# Properties predicted by machine learning for known or invented materials

When FeCo₂Ni₉ (#123) is calculated with ML-DFT-r2SCAN, the resistivity times mean free path along worst axis is 8.6 ×10⁻¹⁶ Ω m². We ran ML-r2SCAN+U on Pb₄MnSb₃O₁₃ (#8) and found that its estimated least direct gap slope with log volume is 0.53 eV. When Co₂BiTe₃ (#63) is calculated with ML-r2SCAN+rVV10, the interband ε2 (3 eV) is 15.2. When Sc4PdCu2Au (I212121) is calculated with ML-DFT-r2SCAN, the elastic constant (C11) is 155 GPa. When the cubic ScPd₃(100)/cubic Sc₄C₃(110) interface is calculated with ML-r2SCAN+rVV10, the interface dipole is 1.86 eV. We ran ML-DFT-r2SCAN on ZIS (ZnIn₂S₄) (#121) (300 K) and found that its tunnelling percent of conductivity is 0.6. We ran ML-r2SCAN+U on CaCoF5 (C2/c) and found that its lead of parallel spins over the best other order is -46 meV per magnetic atom. When Sr3Sc2N4 (Pnna) (at 300 K) is calculated with ML-DFT-r2SCAN, the median free path (heat carriers) is 14.0 nm.